ML-r2SCAN+U gives Cs₂VW₃O₁₂ (space group #166) an electron mass parallel to the c-axis of 1.02 m₀.